Approximate values: calculated results with some random noise added.

In the case of cubic SrTiO3(100) on hexagonal MoS2(0001), the ΔEv (film relative to the substrate) from approximate r2SCAN+rVV10 with HSE06 band edges is about -1.3 eV.
Property: ΔEv (film relative to the substrate); system: orthorhombic RuSb2(110) on orthorhombic InPO4(001); approximate r2SCAN+rVV10 with HSE06 band edges value: 2.2 eV.
Approximate r2SCAN+rVV10 with HSE06 band edges | cubic C(100) on tetragonal Rb2HgO2(001) | ΔEv (film relative to the substrate) | about -1.5 eV
Within the approximate r2SCAN+rVV10 with HSE06 band edges approximation, the ΔEv (film relative to the substrate) for orthorhombic GeS(100) on tetragonal AgAlSe2(110) takes the value 0.54 eV.
